Estimates for ideal, clean interfaces

{"compound": "Ti (0001)/TaN (11−20) (ε-TaN structure) stack", "method": "ML-estimated r2SCAN+rVV10", "remark": "this method has passed no lab check, and failed one on pairs that react", "ideal work of separation [J/m²]": 4.7}
{"compound": "Sr (111)/SiC (10−10) (4H structure) stack", "method": "ML-estimated r2SCAN+rVV10", "remark": "this method failed its lab check", "ideal work of separation [J/m²]": 2.22}
{"compound": "ZnRh2O4 (100) with a NbFeSb (100) overlayer", "method": "ML-estimated r2SCAN+rVV10", "ideal work of separation [J/m²]": 3.95}
{"compound": "Na2Se (110) with a LiTl (110) overlayer", "method": "ML-estimated r2SCAN+rVV10", "remark": "this method failed a lab check: work of separation", "ideal work of separation [J/m²]": 0.8}
{"compound": "SrSi6N8 (010) with a Zr5Te4 (110) overlayer", "method": "ML-estimated r2SCAN+rVV10", "remark": "this method failed a lab check: work of separation", "ideal work of separation [J/m²]": 1.3}
{"compound": "V3Sn (100) with a NbPd3 (001) overlayer", "method": "ML-estimated r2SCAN+rVV10", "ideal work of separation [J/m²]": 4.13}
{"compound": "Pm-3m NdZn(111) on Im-3m W(110)", "method": "ML-estimated r2SCAN+rVV10", "ideal work of separation [J/m²]": 3.53}
{"compound": "Pm-3m YZn(111) on P3121 AlPO4(0001)", "method": "ML-estimated r2SCAN+rVV10", "remark": "this method failed a lab check: work of separation", "ideal work of separation [J/m²]": 2.58}